Estimates, from a fitted model

Columns: ML-estimated forbidden gap [electron volts]; ML-estimated compression modulus [GPa]; ML-estimated CTE [10⁻⁶ K⁻¹]; ML-estimated atomic volume [Å^3]; ML-estimated Debye characteristic temperature [kelvins]
Ga0.9Bi0.1FeO3 is 2.2 201 7.9 10.39 543
K9Ge3P6As is 1.4 21.6 28.5 29.6 224
PtAl2S4 is 1.8 49.7 11.0 19.71 298
Pb0.95Zr0.05I2 is 2.3 15.2 28.6 41.3 103
Ga0.98Cu0.02O2 is 3.5 170 7.3 10.74 544
Ga5P3Se2S is 2.2 56 7.6 21.7 310
CuAl0.51Cr0.49Te2 is 0.8 45.2 9.2 26.1 200
Cr2SnS4 is 0.9 66 10.2 18.88 302
SrSb4S7 is 1.5 31.9 16.2 24.8 223
Al0.12In1.88S3 (I41/amd, tetragonal) is 2.2 60 12.3 23.1 251
SnBi2.37Sb1.63Te7 is 0.21 36.9 17.4 32.6 159
Li2Ce(AsO4)2 is 2.9 62 9.7 13.21 398
KTmAs2O7 is 5.0 55 10.4 15.09 339
H8C16Se12I7 is 1.7 11.4 26.2 20.4 155
CsNbCuS3 is 1.3 31.7 20.8 24.5 210
ZnAsBS (P4/nmm, tetragonal) is 2.2 98 7.0 16.62 432
Cu1.9Ni0.1O is 2.4 115 1.2 12.68 194
BaMgSnSe4 is 2.1 28.0 13.1 30.6 190
CsCo2B3O7 is 3.4 58 12.6 13.08 377
SiV4S8 is 0.47 85 12.5 17.25 399
Mg2NBr (R-3m, rhombohedral) is 3.6 80 15.3 15.47 460
Sr0.999Bi0.002Te0.003Se0.999 is 3.9 47.2 14.7 30.3 260
Sm3ScS3O3 is 2.7 104 10.2 18.05 345
SrSnN2 is 1.8 130 9.8 14.64 434
LuRh3Se6 is 0.55 105 11.2 19.32 265
Co0.9Sr0.1O is 2.0 165 12.3 10.42 472
Na2PbS2 is 1.9 28.0 25.7 24.6 216
Be3Ag2(SnS4)2 is 2.3 58 9.5 19.76 288
Cs2Ge3(SbS5)2 is 2.5 18.9 19.2 27.7 191
CsZrCuO3 (Cmcm) is 3.0 62 12.9 17.94 277
S3Bi is 1.1 29.2 14.9 23.8 196
CsYSe2 is 3.2 38.8 16.1 32.1 218